Predictions of a model fitted to DFT for materials that may not exist:

CaSnO3 (001) (Pnma)/ZnCl2 (110) (Pna2_1) stack by ML-r²SCAN+rVV10 with HSE06 band edges => valence band lineup (CaSnO3 measured from ZnCl2) 0.44 eV
La2Si2O7 (001) (P2_1/c)/GeSe (100) (Pnma) stack by ML-r²SCAN+rVV10 with HSE06 band edges => valence band lineup (La2Si2O7 measured from GeSe) -3.24 eV
Pnma AlO2H(100) on F-43m SiC(100) by ML-r²SCAN+rVV10 with HSE06 band edges => valence band lineup (AlO2H measured from SiC) -3.39 eV
CaF2 (111) (Fm-3m)/ZrSe2 (0001) (P-3m1) stack, lattice match 2 by ML-r²SCAN+rVV10 with HSE06 band edges => valence band lineup (CaF2 measured from ZrSe2) -3.60 eV
RuAl2 (001) (Fddd)/SiO2 (101) (I-42d) stack by ML-r²SCAN+rVV10 with HSE06 band edges => valence band lineup (RuAl2 measured from SiO2) 5.00 eV
SrBi2O4 (100) (C2/m)/SrMoO4 (001) (I4_1/a) stack by ML-r²SCAN+rVV10 with HSE06 band edges => valence band lineup (SrBi2O4 measured from SrMoO4) 2.01 eV
ZrO2 (110) (Fm-3m)/Si2N2O (100) (Cmc2_1) stack, lattice match 2 by ML-r²SCAN+rVV10 with HSE06 band edges => valence band lineup (ZrO2 measured from Si2N2O) -0.70 eV
CuI (10-10) (P6_3mc)/P (010) (Cmce) stack by ML-r²SCAN+rVV10 with HSE06 band edges => valence band lineup (CuI measured from P) -0.44 eV
CaCl2 (110) (Pnnm)/ZrO2 (111) (Fm-3m) stack by ML-r²SCAN+rVV10 with HSE06 band edges => valence band lineup (CaCl2 measured from ZrO2) -0.11 eV
P-3m1 La2O3(01-11) on Pnma PbBr2(001) by ML-r²SCAN+rVV10 with HSE06 band edges => valence band lineup (La2O3 measured from PbBr2) 0.07 eV
P63mc GaN(11-20) on Fm-3m YN(100) by ML-r²SCAN+rVV10 with HSE06 band edges => valence band lineup (GaN measured from YN) -0.82 eV
RbTbS2 (0001) (R-3m)/AlAsO4 (0001) (P3_121) stack by ML-r²SCAN+rVV10 with HSE06 band edges (remark: 4f levels left out) => valence band lineup (RbTbS2 measured from AlAsO4) 4.45 eV
BaCu2O2 (001) (I4_1/amd)/KN3 (112) (I4/mcm) stack by ML-r²SCAN+rVV10 with HSE06 band edges => valence band lineup (BaCu2O2 measured from KN3) 1.89 eV
Ca3SnO (110) (Pm-3m)/ZnSiN2 (010) (Pna2_1) stack by ML-r²SCAN+rVV10 with HSE06 band edges => valence band lineup (Ca3SnO measured from ZnSiN2) 3.61 eV
Bi12SiO20 (100) (I23)/CaS (100) (Fm-3m) stack by ML-r²SCAN+rVV10 with HSE06 band edges => valence band lineup (Bi12SiO20 measured from CaS) -0.96 eV
SrMg2Bi2 (10-11) (P-3m1)/Sr3V2O8 (0001) (R-3m) stack by ML-r²SCAN+rVV10 with HSE06 band edges => valence band lineup (SrMg2Bi2 measured from Sr3V2O8) 4.78 eV
Fm-3m CaF2(110) on Ia-3 Ho2O3(110) by ML-r²SCAN+rVV10 with HSE06 band edges (remark: 4f levels left out) => valence band lineup (CaF2 measured from Ho2O3) -2.93 eV
Zr2N2S (0001) (P6_3/mmc)/Ag2BaSnSe4 (010) (I222) stack by ML-r²SCAN+rVV10 with HSE06 band edges => valence band lineup (Zr2N2S measured from Ag2BaSnSe4) -1.08 eV
SiC2N4 (110) (Pn-3m)/Ca4Al6O13 (100) (I-43m) stack by ML-r²SCAN+rVV10 with HSE06 band edges => valence band lineup (SiC2N4 measured from Ca4Al6O13) -0.19 eV
FeAs2 (101) (Pnnm)/GaN (111)A (F-43m) stack, lattice match 2 by ML-r²SCAN+rVV10 with HSE06 band edges => valence band lineup (FeAs2 measured from GaN) 1.52 eV
MnTe (11-20) (P6_3/mmc)/YPtSb (110) (F-43m) stack by ML-r²SCAN+rVV10 with HSE06 band edges => valence band lineup (MnTe measured from YPtSb) -0.70 eV
SrTiN2 (001) (P4/nmm)/Sr2Sn (001) (Pnma) stack, lattice match 2 by ML-r²SCAN+rVV10 with HSE06 band edges => valence band lineup (SrTiN2 measured from Sr2Sn) -1.60 eV
Si3Ge (112) (P-4m2) [diamond structure (110)]/CaSnO3 (100) (Pnma) stack by ML-r²SCAN+rVV10 with HSE06 band edges => valence band lineup (Si3Ge measured from CaSnO3) 3.81 eV
Pnna BiNbO4(010) on Fm-3m Li2O(111) by ML-r²SCAN+rVV10 with HSE06 band edges => valence band lineup (BiNbO4 measured from Li2O) -0.61 eV
ZnSnAs2 (110) (I-42d)/In4Sn3O12 (001) (P-1) stack by ML-r²SCAN+rVV10 with HSE06 band edges => valence band lineup (ZnSnAs2 measured from In4Sn3O12) 2.87 eV
Fm-3m CrN(100) on Fd-3m Si(100) by ML-r²SCAN+rVV10 with HSE06 band edges => valence band lineup (CrN measured from Si) -0.66 eV
Fm-3m KBr(100) on Fm-3m Li2O(111) by ML-r²SCAN+rVV10 with HSE06 band edges => valence band lineup (KBr measured from Li2O) -1.56 eV
P42/nmc HfO2(101) on R-3m RbHoSe2(11-20) by ML-r²SCAN+rVV10 with HSE06 band edges (remark: 4f levels left out) => valence band lineup (HfO2 measured from RbHoSe2) -2.85 eV
B6As (0001) (R-3m)/Si (110) (Fd-3m) stack by ML-r²SCAN+rVV10 with HSE06 band edges => valence band lineup (B6As measured from Si) -1.47 eV
F-43m ZnSe(110) on P63mc BeO(10-10) by ML-r²SCAN+rVV10 with HSE06 band edges => valence band lineup (ZnSe measured from BeO) 2.80 eV
Bi4Ge3O12 (100) (I-43d)/CaSe (100) (Fm-3m) stack by ML-r²SCAN+rVV10 with HSE06 band edges => valence band lineup (Bi4Ge3O12 measured from CaSe) -1.95 eV
ZnS (110) (F-43m)/LaOBr (001) (P4/nmm) stack, lattice match 2 by ML-r²SCAN+rVV10 with HSE06 band edges => valence band lineup (ZnS measured from LaOBr) 1.04 eV